Formula, Space group, Case, Functional, Formation energy [eV]
Al2BiAs, P-4m2, "neutral Al vacancy, Al-rich", ML-DFT-r2SCAN, 2.22
rhombohedral Cd4Ca4Sr3P4Te5, #166, "neutral V_Te defect, tellurium chemical potential at its upper limit", ML-r2SCAN+rVV10, 4.38
orthorhombic Eu4O3N2, #63, "neutral V_N defect, nitrogen chemical potential at its upper limit", ML-DFT-r2SCAN, 0.88
tetragonal Cd2Ra9Si6P6Se3S2, #108, "neutral V_Se defect, selenium chemical potential at its upper limit", ML-r2SCAN+rVV10, 4.21
rhombohedral CdMgSr2As2S, #160, "neutral V_S defect, sulfur chemical potential at its upper limit", ML-DFT-r2SCAN, 5.30
rhombohedral Al4Ti3C6, #166, "neutral V_C defect, carbon chemical potential at its upper limit", ML-DFT-r2SCAN, -0.19
Hf6RhSb2, P-62m, "neutral Sb vacancy, Sb-rich", ML-r2SCAN+rVV10, 4.52
tetragonal RhBa2N2, #139, "neutral V_Rh defect, rhodium chemical potential at its upper limit", ML-DFT-r2SCAN, 1.60
monoclinic Re2La3O10, #12, "neutral V_O defect, oxygen chemical potential at its upper limit", ML-DFT-r2SCAN, 3.90
hexagonal NiMnP, #189, "neutral V_P defect, phosphorus chemical potential at its upper limit", ML-DFT-r2SCAN, 2.06
Th8Sc3IrSe4, R-3m, "neutral Sc vacancy, Sc-rich", ML-r2SCAN+rVV10, 1.52
orthorhombic ZrFeRbS3, #63, "neutral V_S defect, sulfur chemical potential at its upper limit", ML-DFT-r2SCAN, 3.58
BaV2O6, Pnma, "neutral V vacancy, V-rich", ML-DFT-r2SCAN, 10.98
cubic PdBiO, #198, "neutral V_Bi defect, bismuth chemical potential at its upper limit", ML-DFT-r2SCAN, 2.13
FeRuO4, I41md, "neutral O vacancy, O-rich", ML-DFT-r2SCAN, 2.77
tetragonal Fe2SeO6, #136, "neutral V_O defect, oxygen chemical potential at its upper limit", ML-DFT-r2SCAN, 2.04